According to an ML model of a dielectric-dependent hybrid + spin-orbit coupling, a β-Al₀.₇₅Ga₁.₂₅O₃/β-In₀.₂₅Ga₁.₇₅O₃ heterostructure, (010) orientation, at the in-plane lattice constant of β-Al₀.₂₅Ga₁.₇₅O₃ (remark: this method failed a lab check) has a ΔE_v (β-Al₀.₇₅Ga₁.₂₅O₃ relative to β-In₀.₂₅Ga₁.₇₅O₃) of 0.04 eV.
According to an ML model of a dielectric-dependent hybrid + spin-orbit coupling, a Ca₀.₅Pb₀.₅Hf₀.₅Ti₀.₅O₃/BiSc₀.₅Lu₀.₅O₃ heterostructure, (001) orientation, at the in-plane lattice constant of SrSnO₃ (remark: this method failed a lab check) has a ΔE_v (Ca₀.₅Pb₀.₅Hf₀.₅Ti₀.₅O₃ relative to BiSc₀.₅Lu₀.₅O₃) of 0.18 eV.
At the ML model of a dielectric-dependent hybrid + spin-orbit coupling level, a KTaO₃/SrHf₀.₂₅Sn₀.₇₅O₃ heterostructure, (001) orientation, at the in-plane lattice constant of PbHf₀.₇₅Ti₀.₂₅O₃ (remark: this method failed a lab check) shows a ΔE_v (KTaO₃ relative to SrHf₀.₂₅Sn₀.₇₅O₃) of 0.56 eV.
At the ML model of a dielectric-dependent hybrid + spin-orbit coupling level, a CaHf₀.₂₅Sn₀.₇₅O₃/SrSnO₃ heterostructure, (001) orientation, at the in-plane lattice constant of SrHfO₃ (remark: this method failed a lab check) shows a ΔE_v (CaHf₀.₂₅Sn₀.₇₅O₃ relative to SrSnO₃) of 0.01 eV.